Surrogate-model predictions

When interstitial Au atoms [-1] in GaN (P63mc) (wurtzite) is calculated with estimated HSE06, the hopping barrier for long-range diffusion is 0.87 eV.

We ran ML-estimated r2SCAN on Sb_int with charge +1 in hafnon, HfSiO4 and found that its migration barrier is 0.69 eV.